Values estimated by a neural network for known or invented materials:

Crystal	Space group	Functional	Formation energy [eV/atom]
Y₄NiIr₂	R3̄m	ML-r²SCAN	-0.71